# Estimates from a network trained on simulations for possibly hypothetical materials (not calculations)

With ML-optB86b-vdW, we obtain for C$_{14}$H$_{16}$ [P$\bar{1}$] a predicted smallest valence-to-conduction band separation at the same k-point of 3.57 eV.